Provenance: each value below was estimated by a machine-learned model emulating the named method, and none was calculated or measured. Some random noise has been added.

If you need the relaxed work of adhesion for Pb(111)/V-terminated V2AlC(0001) with 4.3e14 F atoms per square centimetre between film and substrate (remark: this method has passed no lab check, and failed one on pairs that react), estimated r2SCAN+rVV10 gives 1.49 J/m^2.
Estimated HSE06 binding energy (positive if they attract) (between neutral defects) for N on O's site next to interstitial Cr in rutile GeO2 (P42/mnm): about 3.6 eV.
This section concerns the Ta(110)/tetragonal zirconia-structured ZrO2(001) interface after the addition of 7.7e14 atoms/cm² of S (remark: not checked against measurements), whose relaxed work of separation in estimated r2SCAN is 0.05 J/m^2.
The estimated r2SCAN number for the dopant segregation energy (best interface site relative to the semiconductor interior, negative if the interface is preferred) of an extra Co atom between lattice sites at the interface of Nb on Si(001) (remark: an idealized interface) is -2.6 eV.
The interfacial work of separation for a film of Zn(0001) on Ti-terminated Ti2AlC(0001) with Cl impurities at 7.1e14 cm⁻² at the interface (remark: this method has passed no lab check, and failed one on pairs that react), according to estimated r2SCAN+rVV10, is 0.4 J/m^2.
Using estimated HSE06, we find that the Eb (neutral defects, energy cost of separating the pair) for interstitial B next to interstitial F in zinc-blende SiGe (F-43m, an ordered alloy) is about 1.38 eV.
Estimated r2SCAN work of adhesion (energy per area to part the interface into relaxed surfaces, leaving the impurity where the energy is lower) for Ni(111) on Ta-terminated ε-TaN-structured TaN(0001) with 10.0 H atoms per square nanometre where the two meet (remark: not checked against measurements): 3.3 J/m^2.
According to estimated r2SCAN, the bulk-to-interface segregation energy for the Bi-on-Si substitution located at the SiGe(110)/Er2Pt boundary (remark: an idealized interface) equals about -1.3 eV.
Question: For Au(111)/Ta3N5(011) with an amount of P equivalent to 0.93 ML between film and substrate (remark: not checked against measurements), what is the separation energy per unit area (after relaxation, impurity kept on the side that minimizes the energy) in estimated r2SCAN? Answer: 0.9 J/m^2.
Question: For P occupying one Si site at the Si(001) face beneath a layer of Zr5Pb3 (remark: an idealized interface), what is the bulk-to-interface segregation energy in estimated r2SCAN? Answer: about -0.8 eV.
This section concerns substitutional As on the Si site at an interface site in the Pd3Pb/SiGe(001) stack (remark: an idealized interface), whose segregation energy in estimated r2SCAN is about -1.0 eV.
With the estimated r2SCAN functional, the separation energy per unit area (after relaxation, impurity kept on the side that minimizes the energy) for the NiAl(110)-on-Li2O(110) interface carrying 3/4 ML of S (remark: not checked against measurements) works out to 0.47 J/m^2.
When the complex formed by an interstitial oxygen atom and a vanadium-on-indium substitution in indium phosphide (InP) is treated with estimated HSE06, the E_b (energy released on pairing) for neutral defects is 1.7 eV.
